Compound	Space group	System	Method	Remark	Result
FeSi<sub>2</sub>B<sub>12</sub>	Pnma, orthorhombic	temperature: 300	ML-r2SCAN	-	κ<sub>L</sub> (avg., isotopically pure, 300 K, r2SCAN-BTE) 27.3 W/(m·K)
GaAs/Hg<sub>x</sub>Zn<sub>1−x</sub>Se (x = 0.0625) heterostructure, (001) orientation, at the in-plane lattice constant of GaAs	-	-	ML-HSE06 + spin-orbit coupling	this method failed a lab check	conduction band offset (second layer relative to the first layer) -0.03 eV
Dy<sub>2</sub>(C<sub>2</sub>O<sub>4</sub>)(HPO<sub>3</sub>)<sub>2</sub>·4H<sub>2</sub>O	P-1, triclinic	-	ML-r2SCAN	-	effective mass of holes 14.2 m₀
niobium silicide Nb<sub>3</sub>Si	Cmcm, orthorhombic	(021) facet	ML-r2SCAN	-	surface energy per unit area 2.50 J m⁻²